Estimates from a network trained on simulations for known or invented materials.

With ML-r²SCAN, we obtain for the largely disordered W<sub>3</sub>Ta/a-HfSiO<sub>4</sub> interface, with 7 interfacial O atoms per nm² (remark: a learned potential made the glass) an unrelaxed work of separation of 1.51 J/m².
With ML-r²SCAN, we obtain for the Ru<sub>3</sub>Zr/a-Al<sub>2</sub>O<sub>3</sub> interface (remark: a learned potential made the glass) an unrelaxed work of separation of 2.49 J/m².
With ML-r²SCAN, we obtain for the largely disordered In<sub>3</sub>Nb/a-ZrO<sub>2</sub> interface (remark: a learned potential made the glass) an unrelaxed work of separation of 1.01 J/m².
With ML-r²SCAN, we obtain for Ca3Al on amorphous Al2O3 (remark: a learned potential made the glass) an unrelaxed work of separation of 2.76 J/m².